Machine-learning estimates, not calculations

ML-predicted HSE06 gives the Al_W-Ta_W pair in 2H-WS2 in P63/mmc (remark: shallow levels aren't counted) a thermodynamic charge transition level (-2/-3) from the valence band of 1.01 eV.

estimated HSE06 predicts that interstitial Cr next to interstitial N in monoclinic HfO2 in P21/c has an energy lowering upon pairing, Cr_i(+3) + N_i(+2) → Cr_i–N_i(+5) of -0.96 eV.

ML-estimated HSE06 gives a complex of substitutional C on the Ge sublattice and Cu replacing a Ge atom in quartz-type GeO2 (remark: shallow levels aren't counted) a -2/-3 ionization level above the VBM of 4.12 eV.

ML-estimated HSE06 gives zirconium replacing an aluminum atom beside strontium at an aluminum site in α-Al2O3 a binding energy (positive if they attract) (Sr_Al(+1) + Zr_Al(+1) → Sr_Al–Zr_Al(+2)) of 0.15 eV.

estimated HSE06 gives Al substituting for Si directly beside substitutional Al on the Si site in SiGe, ordered as zinc blende (the real alloy is random) a fixed-charge binding energy (q = -2) of -0.33 eV.

estimated HSE06 gives the first-neighbour pair formed by one Li atom in an interstitial position and a single Cr interstitial in silicon a binding energy (attraction positive) for Cr_i(+1) + Li_i(+1) → Cr_i–Li_i(+2) of -0.17 eV.

ML-HSE06 gives an extra, interstitial Mn atom beside substitutional C on the Ge sublattice in germanium a defect-pair binding energy for C_Ge(0) + Mn_i(0) → C_Ge–Mn_i(0) of 0.36 eV.

ML-estimated HSE06 gives the Zr-on-In substitution in the first coordination shell of the O-on-Zn substitution in InGaZnO4 in P2/m (an ordered alloy) a binding energy evaluated at mid-gap of 0.26 eV.

surrogate HSE06 gives As on the Sn sublattice directly beside the V_O defect in tetragonal SnO a binding energy for E_F pinned at the conduction band's bottom of 0.46 eV.

estimated HSE06 gives the B_C-Fe_i complex in diamond (C) (remark: shallow levels aren't counted) a transition level below conduction band (+1/0) of 3.25 eV.

ML-estimated HSE06 predicts that O at an interstitial site directly beside Y occupying one Si site in β-Si3N4 in P63/m has a reaction energy gain for Y_Si(0) + O_i(0) → Y_Si–O_i(0) of 1.24 eV.

ML-predicted HSE06 gives the first-neighbour pair formed by Li at an interstitial site and N on the B sublattice in h-BN in P63/mmc (remark: shallow levels aren't counted) a +1/0 level relative to the VBM of 3.03 eV.

ML-HSE06 predicts that I occupying one O site and Zr on the Ti sublattice side by side in rutile (TiO2) has a binding energy, neutral complex from neutral partners of -0.12 eV.

ML-predicted HSE06 gives Mo incorporated on the Ga sublattice next to a vanadium interstitial in beta-gallium sesquioxide a binding energy (positive if they attract) (Fermi level at mid-gap) of -0.69 eV.

ML-estimated HSE06 gives H at an interstitial site as a nearest neighbour of the V_Si defect in α-quartz SiO2 a binding energy (attraction positive) for v_Si(-1) + H_i(+1) → v_Si–H_i(0) of 3.61 eV.

ML-estimated HSE06 gives substitutional nickel on the gallium sublattice next to a phosphorus atom occupying a nitrogen site in wurtzite GaN in P63mc a fixed-charge binding energy (q = +1) of 1.27 eV.

surrogate HSE06 predicts that mobile interstitial Ge with charge +4 in rock-salt MgO has a migration barrier of 2.37 eV.

surrogate HSE06 predicts that As on the Si site next to Be substituting for Hf in HfSiO4 in I41/amd (remark: shallow levels aren't counted) has a E(-3/-5) − E_VBM of 7.11 eV.

ML-predicted HSE06 gives a Be atom occupying a Sn site next to substitutional Sc on the Sn sublattice in rutile SnO2 a binding energy (positive if they attract) (Fermi level at the valence band's top) of 0.9 eV.

estimated HSE06 gives the -1 state of Au_int in CdTe in F-43m (zinc-blende) a long-range migration barrier of 0.78 eV.

estimated HSE06 predicts that Ca on Ce's site next to Ta on Ce's site in fluorite CeO2 has a binding energy (positive if they attract) (between neutral defects) of 2.79 eV.

ML-predicted HSE06 gives a complex of Fe at an Y site and Ga on the Y site in bixbyite Y2O3 (remark: shallow levels aren't counted) a -2/-3 level, VBM-referenced of 5.23 eV.

ML-predicted HSE06 predicts that the complex formed by a vanadium interstitial defect and an arsenic atom occupying a selenium lattice site in 2H-tungsten(IV) selenide has a binding energy (positive if they attract) (between neutral defects) of 1.75 eV.

ML-predicted HSE06 gives the nearest-neighbour configuration of the Al-on-C substitution and the Mg_Si substitutional defect in 4H-SiC (remark: shallow levels aren't counted) a 0/-1 level relative to the VBM of 1.45 eV.